## CsK(H6TeO6)(SO4) [P21/c]
ML-DFT-r2SCAN results
bulk elastic modulus: 25.3 GPa